According to ML-r²SCAN+rVV10, KNa4Br5 in Immm has a valence-band hole effective mass of 2.16 m_0.

According to ML-HSE06 + SOC, the Al0.0625Ga0.9375As0.8125Sb0.1875/Al0.75Ga0.25Sb heterojunction (substrate: In0.25Al0.75As(001)) (remark: this method failed a lab check) has a VBO (Al0.0625Ga0.9375As0.8125Sb0.1875 relative to Al0.75Ga0.25Sb) of -0.48 eV.

At the ML-r²SCAN+rVV10 level, amorphous arsenic-selenium-sulfur (34 at.% As, 29 at.% Se and 37 at.% S) (remark: a learned potential made the glass) shows an E of 13.8 GPa.

At the ML-r²SCAN level, the IrAu8(100) surface in I4/mmm, #139 shows a surface formation energy of 1.12 J m⁻².

At the ML-r²SCAN and r²SCAN+rVV10 level, Tl2InHgGeBiTe5 in I-42m, #121 shows an electronic dielectric constant of 18.5.

According to ML-r²SCAN, CuBi2O4 in Cmce, #64 (temp. 300 K) has a lattice contribution to thermal conductivity in the isotopically pure limit of 4.0 W m⁻¹ K⁻¹.

At the ML-r²SCAN+rVV10 level, the Cu2HfSe2S(110) surface in C2/m, #12 shows a valence band maximum below the vacuum level of 5.24 eV.

According to ML-HSE06, P on Ge's site in Ge9Si in P21 (remark: further charges may be stable) has a (+/0) donor level above the valence band of 0.88 eV.

According to ML-r²SCAN with hybrid band edges, amorphous Fe0.6Ta0.4O1.9 on GaN (remark: a learned potential made the glass; this method failed a lab check) has an electron tunneling barrier of 1.25 eV.

According to ML-r²SCAN+rVV10 with HSE06 band edges, monolayer PtSe2 on NiSi2(110) (remark: this method failed a lab check) has a φ_Bn of 0.82 eV.

At the ML-r²SCAN+rVV10 with HSE06 band edges level, ZrTe2(0001) [P-3m1] on AlSb(111)B [F-43m] (remark: this method failed a lab check) shows a φ_Bn of 1.48 eV.

According to ML-r²SCAN+D3, amorphous silicon-antimony-tellurium-selenium (27 at.% Si, 15 at.% Sb, 19 at.% Te and 39 at.% Se) (remark: a learned potential made the glass) has a per-atom formation energy of -0.20 eV atom⁻¹.